A fitted model's guesses for materials that may not exist (not first-principles results)

Q: What does ML-r2SCAN give for Ra2Sr5La2ZnO11 in P3?
A: The sound velocity vT (shear mode) is 2.6 km/s.

Task: estimate the ML-r2SCAN result for Ir2RuO6 in Cmmm.
Answer: magnitude of the spin polarisation P at the Fermi energy 1 %